Machine-learning estimates for materials that may not exist.

Calculations on the ZrTiSe4 homobilayer with ML-r2SCAN+rVV10 (remark: this method failed a lab check) yield a work of separation of 0.310 J/m².
Calculations on the a-Hf0.9Y0.1O1.95/tungsten disulfide monolayer interface with ML-r2SCAN with hybrid band edges (remark: a learned potential made the glass; this method failed a lab check) yield an electron barrier of 2.05 eV.
Calculations on Ta3Zr (Immm) with ML-r2SCAN yield a shear modulus of 57 GPa.
Calculations on the a-Sm0.7P0.3Se1.1N0.47/gallium nitride interface with ML-r2SCAN with hybrid band edges (remark: a learned potential made the glass; this method failed a lab check; 4f levels left out) yield an electron barrier of 1.03 eV.
Calculations on a TaNi2 contact on AlGaAs2 (110) with ML-r2SCAN with HSE06 band edges (remark: this method failed a lab check) yield an electron barrier of 0.82 eV.
Calculations on CsLi2BaBr5 (P4/mmm) with ML-r2SCAN+rVV10 yield a mean electron mass of 0.60 electron masses.
With ML-r2SCAN+rVV10, we obtain for YAuF6 (P4/ncc, no. 130) an estimated band gap of 2.66 eV.
With ML-r2SCAN, we obtain for Pr5HfPb3 (P63/mcm, no. 193) a plasma frequency of 2.05 eV.